ML estimates for materials that may not exist

ML-r2SCAN+rVV10 with HSE06 band edges run on CuAs2Se (space group Pbca), As vacancy, in the growth that favours it most (remark: further charges may be stable) finished: formation energy ΔE_f with the Fermi level at the center of the bandgap = 1.6 eV
ML-r2SCAN+rVV10 with HSE06 band edges run on Cd8Te7Se (space group F-43m), F on Te's site, in the growth that favours it most (remark: further charges may be stable) finished: formation energy ΔE_f with the Fermi level at the center of the bandgap = 1.2 eV
ML-r2SCAN with HSE06 band edges run on ordered Ba₀.₇₅Sr₀.₂₅O (space group P4/mmm), Sm replacing Sr, in the growth that favours it most (remark: further charges may be stable) finished: formation energy ΔE_f with the Fermi level at the center of the bandgap = -1.6 eV
ML-r2SCAN with HSE06 band edges run on Cu₂ZnGeS₄ (space group I-42m), Co replacing Cu, in the growth that favours it most (remark: further charges may be stable) finished: formation energy ΔE_f with the Fermi level at the center of the bandgap = 0.6 eV
ML-r2SCAN with HSE06 band edges run on Li₂TaNbO₆ (space group R3), vanadium replacing Ta, in the growth that favours it most (remark: further charges may be stable) finished: formation energy ΔE_f with the Fermi level at the center of the bandgap = 0.8 eV
ML-r2SCAN with HSE06 band edges run on Ba₂Lu₂Tl₂WSe₉ (space group Pm), P replacing Se, in the growth that favours it most (remark: further charges may be stable) finished: formation energy ΔE_f with the Fermi level at the center of the bandgap = 1.3 eV
ML-r2SCAN with HSE06 band edges run on Cu₃VSe₄ (space group P-43m), W replacing vanadium, in the growth that favours it most (remark: further charges may be stable) finished: formation energy ΔE_f with the Fermi level at the center of the bandgap = 0.5 eV
ML-r2SCAN+rVV10 with HSE06 band edges run on Ge₃TeSe₂ (space group P3m1), O replacing Te, in the growth that favours it most (remark: further charges may be stable) finished: formation energy ΔE_f with the Fermi level at the center of the bandgap = 1.0 eV
an ML model of the study of a defect (r2SCAN, against HSE06's band edges) run on Cd5ZnO6 (space group C2/m), interstitial Y (remark: further charges may be stable) finished: ΔE_f of the defect at midgap under optimal growth conditions for its formation = 0.4 eV
an ML model of the study of a defect (r2SCAN+rVV10, against HSE06's band edges) run on CdGa₂SnP₄ (space group I-4), interstitial N atom (remark: further charges may be stable) finished: ΔE_f of the defect at midgap under optimal growth conditions for its formation = 3.3 eV
an ML model of the study of a defect (r2SCAN, against HSE06's band edges) run on Zn₂Si (space group Fm-3m), interstitial H atom (remark: further charges may be stable) finished: ΔE_f of the defect at midgap under optimal growth conditions for its formation = 1.6 eV
ML-r2SCAN with HSE06 band edges run on YGeBO₅ (space group P3₁), Ge-on-Y antisite, in the growth that favours it most (remark: further charges may be stable) finished: formation energy ΔE_f with the Fermi level at the center of the bandgap = 2.0 eV
ML-r2SCAN+rVV10 with HSE06 band edges run on ZnTe (space group P6₃mc), Co replacing Zn, in the growth that favours it most (remark: further charges may be stable) finished: formation energy ΔE_f with the Fermi level at the center of the bandgap = 0.3 eV
an ML model of the study of a defect (r2SCAN, against HSE06's band edges) run on Al₃ScO₆ (space group Ia-3), N replacing O (remark: further charges may be stable) finished: ΔE_f of the defect at midgap under optimal growth conditions for its formation = 2.0 eV
an ML model of the study of a defect (r2SCAN+rVV10, against HSE06's band edges) run on NbSe₂Cl₂ (space group P-1), vanadium replacing Nb (remark: further charges may be stable) finished: ΔE_f of the defect at midgap under optimal growth conditions for its formation = 0.5 eV
ML-r2SCAN with HSE06 band edges run on SrZnAsF (space group P4/nmm), Li replacing Sr, in the growth that favours it most (remark: further charges may be stable) finished: formation energy ΔE_f with the Fermi level at the center of the bandgap = 0.4 eV
ML-r2SCAN with HSE06 band edges run on HgAl₄P₄Se (space group R3m), P-on-Se antisite, in the growth that favours it most (remark: further charges may be stable) finished: formation energy ΔE_f with the Fermi level at the center of the bandgap = 0.7 eV
ML-r2SCAN+rVV10 with HSE06 band edges run on Cu2WS4 (space group I-42m), Zn on Cu's site, in the growth that favours it most (remark: further charges may be stable) finished: formation energy ΔE_f with the Fermi level at the center of the bandgap = 1.4 eV
an ML model of the study of a defect (r2SCAN, against HSE06's band edges) run on GeS₂ (space group I-42d), Cl replacing S (remark: further charges may be stable) finished: ΔE_f of the defect at midgap under optimal growth conditions for its formation = 1.1 eV
ML-r2SCAN+rVV10 with HSE06 band edges run on NiBe₁₆Si₁₆As₃₂ (space group P1), Si-on-Ni antisite, in the growth that favours it most (remark: further charges may be stable) finished: formation energy ΔE_f with the Fermi level at the center of the bandgap = 1.8 eV
ML-r2SCAN+rVV10 with HSE06 band edges run on In4As3P (space group P-43m), Ni on In's site, in the growth that favours it most (remark: further charges may be stable) finished: formation energy ΔE_f with the Fermi level at the center of the bandgap = 2.0 eV
ML-r2SCAN with HSE06 band edges run on Nd₂CuInS₅ (space group Pnma), In-on-S antisite, in the growth that favours it most (remark: further charges may be stable) finished: formation energy ΔE_f with the Fermi level at the center of the bandgap = 2.5 eV
an ML model of the study of a defect (r2SCAN+rVV10, against HSE06's band edges) run on BiSb₇Te₁₂ (space group C2/m), F replacing Te (remark: further charges may be stable) finished: ΔE_f of the defect at midgap under optimal growth conditions for its formation = 1.2 eV
ML-r2SCAN with HSE06 band edges run on K₂ZrGe₃O₉ (space group P6₃/m), O vacancy, in the growth that favours it most (remark: further charges may be stable) finished: formation energy ΔE_f with the Fermi level at the center of the bandgap = 0.7 eV